Surrogate-model predictions

Task: estimate the ML-predicted r2SCAN+rVV10 result for LaMg(110) on top of HfRu(110).
Answer: work per unit area to separate the interface into two free surfaces 2.7 J m-2

Q: What does ML-predicted r2SCAN+rVV10 give for P4/mmm NbIr(110) on Fm-3m Yb(111)?
A: The work per unit area to separate the interface into two free surfaces is 2.8 J m-2.

Task: estimate the ML-predicted r2SCAN+rVV10 result for tribarium silicate (112) on top of Ba2OTe(001).
Answer: work per unit area to separate the interface into two free surfaces 0.4 J m-2

Q: What does ML-predicted r2SCAN+rVV10 give for P3121 IrGe4(10-10) on I4/mcm Cr5B3(112)?
A: The work per unit area to separate the interface into two free surfaces is 4.1 J m-2.